crystal, symmetry, system, functional, remark, result
Sc₂S₃ (discandium trisulfide), Fddd, F_S, "an ML model of the study of a defect (r2SCAN, against HSE06's band edges, with one trapped carrier's self-interaction removed)", further charges may be stable, "formation energy of the defect with the Fermi level at mid-gap, under growth conditions that favour it 0.12 eV"
Ca₃GeO₅, P6₃mc, Beᵢ, "an ML model of the study of a defect (r2SCAN, against HSE06's band edges)", further charges may be stable, "formation energy of the defect with the Fermi level at mid-gap, under growth conditions that favour it 1.87 eV"
HgGa₄Sb₄Te, R3m, Feᵢ, "an ML model of the study of a defect (r2SCAN, against HSE06's band edges)", further charges may be stable, "formation energy of the defect with the Fermi level at mid-gap, under growth conditions that favour it 2.02 eV"
H₂₉C₂₃IN₄, I4/mcm, "C_I, in the growth regime where the defect forms most readily", ML-r2SCAN with HSE06 band edges, further charges may be stable, defect formation energy with E_F halfway between the VBM and CBM 3.29 eV
Mg₃NiO₄, I4/mmm, "Co_Ni, in the growth regime where the defect forms most readily", ML-r2SCAN with HSE06 band edges, further charges may be stable, defect formation energy with E_F halfway between the VBM and CBM 0.45 eV
cation-ordered rock-salt trilithium niobate, -, "F_O, in the growth regime where the defect forms most readily", ML-r2SCAN with HSE06 band edges, further charges may be stable, defect formation energy with E_F halfway between the VBM and CBM -0.36 eV
SrGa₂Si₂O₈ feldspar, -, "Al_Si, in the growth regime where the defect forms most readily", ML-r2SCAN with HSE06 band edges, further charges may be stable, defect formation energy with E_F halfway between the VBM and CBM 1.07 eV
Dy₃AgGeSe₇, P6₃, "Al_Ge, in the growth regime where the defect forms most readily", ML-r2SCAN with HSE06 band edges, further charges may be stable, defect formation energy with E_F halfway between the VBM and CBM -0.03 eV